Machine-learning estimates, not calculations

monoclinic ZrO2, Ge on Zr's site next to interstitial Cu; surrogate HSE06 (remark: shallow levels aren't counted); location of ε(+1/-1) above the valence band edge 3.46 eV
monoclinic HfO2, Sc at a site normally held by Hf next to interstitial Be; ML-HSE06 (remark: shallow levels aren't counted); ε(+1/-1) above the valence band maximum 4.66 eV
α-Al2O3, nearest-neighbor pair of Sc substituting for Al and Cl replacing an O atom; surrogate HSE06 (remark: shallow levels aren't counted); ε(+2/+1) referenced to the valence band edge 0.26 eV
h-BN, Ti substituting for B beside Ge on the B site; estimated HSE06 (remark: shallow levels aren't counted); energy of the -1/-2 transition above the valence band top 5.28 eV
4H-SiC, one As atom in place of a host C atom with the Si monovacancy as its nearest neighbour; ML-predicted HSE06 (remark: shallow levels aren't counted); location of ε(-1/-2) above the valence band edge 2.49 eV
A-type La2O3, fluorine replacing an oxygen atom next to interstitial chromium; ML-estimated HSE06 (remark: shallow levels aren't counted); thermodynamic charge transition level (0/-1) from the valence band 4.76 eV
wurtzite GaN, B on Ga's site next to W on Ga's site; surrogate HSE06 (remark: shallow levels aren't counted); +3/+2 charge-state transition energy above the VBM 1.3 eV